* Y2O2Se (#194): ML-HSE06 predicted E_gap 2.99 eV
* crystalline Ti3InN4 on top of a-ZrO2: ML-r2SCAN (remark: a learned potential made the glass; this method failed a lab check) Φ_m,eff 3.74 eV
* Im-3m W(111)/Pbam Ca2SnO4(010) stack: ML-r2SCAN+rVV10 (remark: this method failed a lab check) interfacial work of separation 3.33 J/m2
* CaSiN2 (#62): ML-r2SCAN effective mass of a hole (m*_h) 1.06 mₑ
* Al (P63/mmc), dilute Mn solute: ML-r2SCAN solution energy E_sol (elemental solute reference) -0.52 eV
* HoCoB2 (#62): ML-r2SCAN orientation-averaged linear expansion coefficient α(300 K) 7.8 ppm/K
* Y (#166), dilute Al solute: ML-r2SCAN+rVV10 solution energy E_sol (elemental solute reference) -0.64 eV
* Sr4TlInN (Cmcm): ML-r2SCAN plasma energy 2.28 eV
* Al4GeC4(21-30) surface (#186): ML-r2SCAN valence band maximum below the vacuum level 4.38 eV
* KH (#225): ML-r2SCAN+rVV10 compression modulus 16.0 GPa
* Sm3Zn7As2Cl9O48 (#164): ML-r2SCAN static dielectric constant ε_0 8.1
* V3Pd on a GaAs(100) substrate: ML-r2SCAN interfacial energy 0.61 J/m2